Estimates from a network trained on simulations for known or invented materials (not simulated directly).

CaHfO3/K0.5Ag0.5NbO3 on NaTaO3(001) | an ML model of a dielectric-dependent hybrid + spin-orbit coupling (remark: this method failed a lab check) | Ev(CaHfO₃) - Ev(K₀.₅Ag₀.₅NbO₃): -0.86 eV
interface of NaNbO₃ with Sr₀.₅Ca₀.₅Zr₀.₅Hf₀.₅O₃ (substrate: Sr₀.₅Ca₀.₅Hf₀.₂₅Sn₀.₇₅O₃(001)) | an ML model of a dielectric-dependent hybrid + spin-orbit coupling (remark: this method failed a lab check) | Ev(NaNbO₃) - Ev(Sr₀.₅Ca₀.₅Zr₀.₅Hf₀.₅O₃): 0.57 eV
interface of β-Ga₂O₃ with β-Al₁.₂₅In₀.₅Ga₀.₂₅O₃ (substrate: β-Al₀.₂₅Ga₁.₇₅O₃(2̄01)) | an ML model of a dielectric-dependent hybrid + spin-orbit coupling (remark: this method failed a lab check) | Ev(β-Ga₂O₃) - Ev(β-Al₁.₂₅In₀.₅Ga₀.₂₅O₃): -0.13 eV
interface of KTa₀.₂₅Sb₀.₇₅O₃ with LaGa₀.₅Sc₀.₅O₃ (substrate: SrTiO₃(001)) | an ML model of a dielectric-dependent hybrid + spin-orbit coupling (remark: this method failed a lab check) | Ev(KTa₀.₂₅Sb₀.₇₅O₃) - Ev(LaGa₀.₅Sc₀.₅O₃): -0.74 eV